Estimates, from a fitted model

# ML-estimated band gap [eV]; ML-estimated volume modulus [GPa]; ML-estimated static dielectric constant; ML-estimated formation energy [eV per atom]; ML-estimated Debye temperature θ_D [K]
Ba2DyTaO6 is 4.41 155 35.3 -3.5 422
AgNb0.8Ta0.2O3 is 2.78 149 209 -2.1 370
C2 BiB2.4Fe0.6O6 is 2.61 86 13.4 -2.2 411
TlInCl4 is 4.20 16.7 12.4 -1.3 139
Cs2AgBiBr1.85I4.15 is 2.01 19.8 12.6 -1.1 122
MgSiSb2 is 1.36 51 12.4 -0.15 245
Zr0.65Cd0.35O2 is 3.99 171 19.1 -2.9 452
P63mc Al0.94Mn0.06N is 5.05 205 9.7 -1.6 877
B0.2Al0.8Sb is 1.23 64 13.0 -0.12 304
C2/m ZnCuS2O8 is 3.18 65 7.3 -1.5 426
C2/m Cs2SiS0.6Se2.4 is 2.88 14.4 7.0 -1.3 126
K2HgSe2 is 2.38 19.9 8.8 -1.0 153
Tl2CdPbSe4 is 0.87 28.1 29.6 -0.42 137
LiZrScS4 is 2.09 62 22.8 -1.9 333
CNF is 8.54 5.9 2.79 -0.33 185
Ca3SnAs2Se8 is 1.28 36.0 20.9 -1.0 212
Ag2ZnSi2S6 is 3.13 47.7 8.7 -0.70 271
Ba7GaAgAs2S6 is 1.70 42.3 14.1 -1.8 225
Na3CdAsSe4 is 2.17 26.3 10.8 -0.8 190
Li6NdGa3As2O14 is 5.01 92 9.4 -2.3 485
Ca2CsSb3O10 is 3.84 111 13.7 -2.2 443
TlSb2Se4Cl is 1.35 23.5 44.4 -0.37 154
LiTlS2 is 2.16 36.7 11.3 -0.72 217
PbSe0.92S0.08 is 0.23 52 254 -0.49 167
P4/nmm YOBr0.41I0.59 is 4.80 37.1 11.3 -3.1 233
I-42d Cd0.98Fe0.02GeAs2 is 0.59 70 15.8 -0.11 245
Cd2InAgS4 is 1.87 55 8.7 -0.64 209
Ga6SnO8 is 3.46 112 11.0 -2.0 403
KCd4Al5Te12 is 2.11 25.8 10.3 -0.62 165
Sr4La2Hf2Se11 is 1.58 54 25.3 -2.0 222
KGd2AgS4 is 2.34 55 13.7 -1.8 245
CsSnBr2.9Cl0.1 is 1.86 17.5 29.5 -1.4 138